ML estimates for known or invented materials (not simulated directly):

crystal  space group  system  method  remark  result
Si$_{0.7}$La$_{0.22}$Sc$_{0.08}$O$_{1.85}$ glass  -  -  an ML model of a learned potential  -  density 3.3 g cm⁻³
single-layer MoSi$_{2}$N$_{4}$ contacted by Sc(10$\bar{1}$0)  -  -  ML-r2SCAN+rVV10 with HSE06 band edges  this method failed a lab check  n-type Schottky barrier -0.1 eV
Mg$_{9}$Sb$_{4}$P$_{2}$(20$\bar{1}$) surface  No. 12  -  ML-r2SCAN+rVV10  -  ionization potential 4.1 eV
ZrTi$_{2}$Rh  No. 71  -  ML-r2SCAN  without LO-TO splitting  highest phonon wavenumber at q = 0 (without LO–TO splitting) 264 cm-1
Sn$_{2}$CoGa$_{8}$  No. 46  -  ML-r2SCAN  without LO-TO splitting  highest phonon wavenumber at q = 0 (without LO–TO splitting) 248 cm-1
β-(Al$_{x}$Ga$_{1-x}$)$_{2}$O$_{3}$ (x = 0.25)–β-Al$_{x}$In$_{1-x}$GaO$_{3}$ (x = 0.75) heterointerface (substrate: β-In$_{2}$O$_{3}$($\bar{2}$01))  -  -  an ML model of a dielectric-dependent hybrid+SOC  this method failed a lab check  barrier height for electrons going from β-Al$_{0.5}$Ga$_{1.5}$O$_{3}$ to β-Al$_{0.75}$In$_{0.25}$GaO$_{3}$ 0.2 eV
Li$_{2}$Se$_{3}$  No. 36  at T = 300 K  ML-r2SCAN+rVV10  -  lattice thermal conductivity without isotope scattering 1.5 W/m-K
La$_{3}$CsGeS$_{7}$  No. 173  V$_\text{Ge}$ center, under the most favorable growth conditions for the defect  ML-r2SCAN with HSE06 band edges  further charges may be stable  ΔH$_{f}$ (E$_{F}$ = E$_{VBM}$ + E$_{g}$/2) 1.8 eV
MgSe$_{2}$(100) on top of PbS(100), coincidence cell 2  -  -  ML-r2SCAN+rVV10  this method failed a lab check  work of separation W$_{sep}$ 0.4 J/m^2
La$_{0.64}$Hf$_{0.16}$Al$_{0.12}$Si$_{0.08}$O$_{x}$N$_{y}$ glass (N/(N+O) = 0.19)  -  -  ML-r2SCAN+rVV10  a learned potential made the glass  density 6.3 g cm⁻³
Na$_{3}$RuO$_{4}$  No. 13  -  ML-HSE06  -  high-frequency dielectric constant 4.0
Si$_{0.48}$La$_{0.22}$B$_{0.21}$P$_{0.09}$O$_{1.83}$ glass  -  -  ML-r2SCAN+rVV10  a learned potential made the glass  density 3.3 g cm⁻³
CsRbSn$_{2}$P$_{2}$(012) surface  No. 26  -  ML-r2SCAN  -  ionization potential 2.8 eV
Ti$_{3}$Zn$_{3}$C  No. 227  -  ML-r2SCAN  -  formation energy -0.5 eV per atom
Ba$_{2}$PdPH  No. 11  -  ML-r2SCAN  -  static k value 21
Sb4Se3S3  Pmc21  Zn on Sb's site  an ML model of the study of a defect (r2SCAN+rVV10, against HSE06's band edges)  further charges may be stable  formation energy of the defect with the Fermi level at mid-gap, under growth conditions that favour it 0.6 eV